Output of a DFT surrogate for materials that may not exist (not calculations):

[ML-DFT-r2SCAN] Te2Pt3Ga5 (Ibam): real permittivity ε′ at 633 nm = 2.6
[ML-DFT-r2SCAN] Al4Ga20GeBi3 (Pm-3n): real permittivity ε′ at 633 nm = -32.2
[ML-DFT-r2SCAN] AgMo2Rh3 (P4/mmm): real permittivity ε′ at 633 nm = -8.2
[ML-DFT-r2SCAN] ordered Zn0.5Mg1.5Sr (P4/mmm): real permittivity ε′ at 633 nm = -8.8
[ML-DFT-r2SCAN] Ag4Pd5Si4 (I4/m): real permittivity ε′ at 633 nm = -3.7
[ML-DFT-r2SCAN] Pt2Al3Si (P4/nmm): real permittivity ε′ at 633 nm = -11.3
[ML-DFT-r2SCAN] Zr4Ti2Ni7Sb8Ir (Pmm2): real permittivity ε′ at 633 nm = 7.8
[ML-DFT-r2SCAN] Co3Zn5 (P4/mmm): real permittivity ε′ at 633 nm = -4.5